These calculated values have been blurred a little, so none is exact.

Evaluating the partition energy (inside AlN less inside GaN) for Bi in place of N at the interface of AlN on GaN(0001) (2.85×10¹⁴ per cm²) with approximate HSE06 gives 1.83 eV.
Approximate r²SCAN | an interfacial Pb_Ge or Pb_Si defect in the Ge/Si(001) heterostructure (1.69×10¹⁴ cm⁻²) | partition energy (inside Ge less inside Si) | -0.16 eV
We report the approximate HSE06 partition energy (inside In0.5Al0.5P less inside In0.5Ga0.5P) for substitutional Sn on the Al, Ga or In site at the In0.5Al0.5P/In0.5Ga0.5P(001) heterointerface (1.55×10¹⁴ cm⁻²) as -0.01 eV.
For germanium substituted for gallium or indium at the interface between In0.25Ga0.75As and the GaAs(001) substrate (1.56×10¹⁴ cm⁻²), we find the approximate HSE06 partition energy (inside In0.25Ga0.75As less inside GaAs) to be about -0.01 eV.
When the Si/Si0.75Ge0.25(001) heterostructure with As replacing an interfacial Ge or Si atom (1.66×10¹⁴ cm⁻²) (remark: the alloy is an ordered stand-in) is treated with approximate HSE06, the partition energy (inside Si less inside Si0.75Ge0.25) is about 0.00 eV.
In this work, the partition energy (inside In0.5Ga0.5P less inside GaAs) for magnesium substituted for gallium or indium at the interface between In0.5Ga0.5P and the GaAs(001) substrate (1.56×10¹⁴ cm⁻²) at the approximate r²SCAN level is -0.05 eV.
System: the copper interstitial at the interface between In0.5Al0.5As and the In0.5Ga0.5As(001) substrate (1.44×10¹⁴ cm⁻²); functional: approximate r²SCAN; partition energy (inside In0.5Al0.5As less inside In0.5Ga0.5As): about 0.2 eV.
The value we adopt for the approximate HSE06 partition energy (inside Si less inside Si0.75Ge0.25) of Al in place of Ge or Si at the interface of Si on Si0.75Ge0.25(001) (1.66×10¹⁴ per cm²) (remark: the alloy is an ordered stand-in) is 0.2 eV.
Here the partition energy (inside Ge less inside Si0.25Ge0.75) for Bi in place of Ge or Si at the interface of Ge on Si0.25Ge0.75(001) (1.59×10¹⁴ per cm²) (remark: the alloy is an ordered stand-in) is given by approximate HSE06 as about 0.1 eV.
Method: approximate HSE06; property: partition energy (inside In0.5Al0.5As less inside In0.5Ga0.5As); structure: B in place of Al, Ga or In at the interface of In0.5Al0.5As on In0.5Ga0.5As(001) (1.44×10¹⁴ per cm²); value: about 0.1 eV.
Density functional theory with approximate HSE06 puts the partition energy (inside In0.25Ga0.75N less inside GaN) for cadmium substituted for gallium or indium at the interface between In0.25Ga0.75N and the GaN(0001) substrate (2.85×10¹⁴ cm⁻²) (remark: a nearly equal site gives another shift) at -0.30 eV.
Method: approximate HSE06; property: partition energy (inside In0.5Ga0.5As less inside InP); structure: iron substituted for gallium or indium at the interface between In0.5Ga0.5As and the InP(001) substrate (1.43×10¹⁴ cm⁻²); value: about 0.0 eV.
The predicted partition energy (inside Si0.75Ge0.25 less inside Si) for the Si0.75Ge0.25/Si(001) heterojunction with Cu incorporated interstitially at the interface (1.69×10¹⁴ cm⁻²) (remark: the alloy is an ordered stand-in), using approximate HSE06, is about 0.0 eV.
Here the partition energy (inside Al0.25Ga0.75As less inside GaAs) for zinc substituted for aluminum or gallium at the interface between Al0.25Ga0.75As and the GaAs(001) substrate (1.56×10¹⁴ cm⁻²) is given by approximate HSE06 as -0.05 eV.
The approximate r²SCAN value of the partition energy (inside Ge less inside Si0.25Ge0.75) for the Cl interstitial at the interface between the Ge layer and the underlying Si0.25Ge0.75(001) (1.59×10¹⁴ cm⁻²) (remark: another sort of site lies lower; the alloy is an ordered stand-in) is 0.24 eV.
Method: approximate HSE06; property: partition energy (inside Si0.5Ge0.5 less inside Si); structure: the Si0.5Ge0.5/Si(110) heterojunction with S on an interfacial Ge or Si site (1.19×10¹⁴ cm⁻²) (remark: the alloy is an ordered stand-in); value: -0.11 eV.
If you need the partition energy (inside Si less inside Si0.75Ge0.25) for Zn in place of Ge or Si at the interface of Si on Si0.75Ge0.25(001) (1.66×10¹⁴ per cm²) (remark: the alloy is an ordered stand-in), approximate r²SCAN gives 0.1 eV.
